Surrogate-model predictions

| Formula | Theory | Remark | Result |
|---|---|---|---|
| lead(001)/Al-terminated Ta2AlC(0001) (211 MAX structure) stack | ML-predicted r2SCAN+rVV10 | this method has passed no lab check, and failed one on pairs that react | interface separation energy 1.51 J m⁻² |
| trigonal platinum diselenide (0001) on an orthorhombic Y3TaO7(110) substrate | ML-predicted r2SCAN+rVV10 | this method failed a lab check: work of separation | work of separation per unit area 0.53 J m⁻² |
| rhenium(0001)/sodium chloride (110) (rock salt structure) stack | ML-predicted r2SCAN+rVV10 | this method failed a lab check: a work of adhesion's change between two substrates | interface separation energy 0.54 J m⁻² |
| monoclinic arsenic telluride (201) on a tetragonal tin dioxide (100) substrate | ML-predicted r2SCAN+rVV10 | - | work of separation per unit area 0.32 J m⁻² |